Estimates, from a fitted model

Columns: ML-estimated bulk modulus B [GPa]; ML-estimated formation enthalpy [eV/atom]; ML-estimated polycrystalline shear modulus [GPa]; ML-estimated θ_D [K]; ML-estimated atomic volume Ω [Å³]
Fe0.89B0.11, 172, -0.08, 85, 457, 11.1
TbAgO, 104, -2.0, 47.7, 279, 16.9
BaAs (Fm$\bar{3}$m, No. 225), 35.4, -1.2, 18.7, 196, 36
Fe0.9114Ce0.0186O, 160, -1.5, 52, 453, 10.2
Ni$_{2}$Mo$_{3}$C$_{0.4}$N$_{0.6}$, 342, -0.18, 135, 506, 12.1
HfSe5Y2, 75, -1.9, 37.4, 255, 23
MnOsP, 200, -0.39, 110, 374, 13.1
SrFeGaO4, 93, -2.4, 36.9, 392, 14.3
CaSe$_{2}$Ag, 51, -1.2, 20.7, 215, 23
Dy2Pt2O7, 217, -2.2, 90, 403, 12.0
HfCl$_{5}$, 11.3, -1.9, 6.9, 150, 28
BaLaNdP$_{2}$O$_{9}$, 101, -3.4, 48.7, 425, 13.8
W$_{0.8}$Ge$_{0.2}$, 303, 0.01, 127, 344, 15.3
PbF2.8Cl1.2, 28.3, -1.6, 10.9, 167, 19.0
cobalt pernitride (CoN$_{2}$), 230, 0.24, 140, 712, 8.2
Ti$_{0.99}$La$_{0.01}$O$_{2}$, 200, -3.3, 94, 726, 10.8